Estimated by a model fitted to DFT

ML-hybrid DFT (HSE06) predicts that Ca on Hf's site next to Si on O's site in monoclinic HfO2 (P21/c) (remark: shallow levels aren't counted) has a (2+/4+) level relative to the valence band maximum of 2.41 eV. surrogate hybrid DFT (HSE06) predicts that Ta on Zr's site next to Ti on Zr's site in monoclinic ZrO2 (P21/c) (remark: shallow levels aren't counted) has a (0/+) level relative to the valence band maximum of 3.51 eV. ML-predicted hybrid DFT (HSE06) predicts that the La–vacancy complex (La_Mo–V_Mo) in 2H-MoS2 (P6_3/mmc) (remark: shallow levels aren't counted) has a (3-/2-) level relative to the valence band maximum of 1.33 eV. surrogate hybrid DFT (HSE06) gives the C–Fe complex (C_Ga–Fe_i) in GaP (remark: shallow levels aren't counted) a (-/0) level relative to the valence band maximum of 1.69 eV. ML-hybrid DFT (HSE06) gives the Be–Be complex (Be_Si–Be_Si) in beta-Si3N4 (P6_3/m) (remark: shallow levels aren't counted) a (2-/-) level relative to the valence band maximum of 1.36 eV. ML-predicted hybrid DFT (HSE06) gives Ga on Si's site next to Sc on Si's site in α-quartz SiO2 (P3221) (remark: shallow levels aren't counted) a (2-/-) level relative to the valence band maximum of 3.27 eV. surrogate hybrid DFT (HSE06) gives the Cd–Ga complex (Cd_In–Ga_P) in InP (remark: shallow levels aren't counted) a (-/0) level relative to the valence band maximum of 1 eV. ML-predicted hybrid DFT (HSE06) gives the Cu–Hf complex (Cu_Ga–Hf_Ga) in monoclinic Ga2O3 (remark: shallow levels aren't counted) a (0/+) level relative to the valence band maximum of 1.31 eV. surrogate hybrid DFT (HSE06) gives Ca on B's site next to interstitial Be in BN (F-43m) (remark: shallow levels aren't counted) a (-/+) level relative to the valence band maximum of 5.1 eV. surrogate hybrid DFT (HSE06) predicts that Al on W's site next to interstitial H in 2H-WS2 (P63/mmc) (remark: shallow levels aren't counted) has a (2-/-) level relative to the valence band maximum of 0.41 eV. ML-estimated hybrid DFT (HSE06) gives the Sb–Zr complex (Sb_Hf–Zr_Hf) in hafnon (HfSiO4) (remark: shallow levels aren't counted) a (3-/2-) level relative to the valence band maximum of 6.71 eV. ML-estimated hybrid DFT (HSE06) gives the Na–W complex (Na_Ga–W_Ga) in GaAs (remark: shallow levels aren't counted) a (0/+) level relative to the valence band maximum of 0.5 eV.